Surrogate-model predictions

| formula | method | remark | work of separation [J/m²] |
|---|---|---|---|
| Pm-3m TbHg(100) on P-3m1 Ho2O2Se(01-11) | ML-estimated r2SCAN+rVV10 | this method failed a lab check: work of separation | 2.02 |
| film of NbGe2(0001) on Os(10-10) | ML-estimated r2SCAN+rVV10 | - | 4.92 |
| film of LiCl(100) on Cu3VS4(100) | ML-estimated r2SCAN+rVV10 | - | 0.45 |
| film of MgBr2(0001) on Al5C3N(0001) | ML-estimated r2SCAN+rVV10 | - | 0.27 |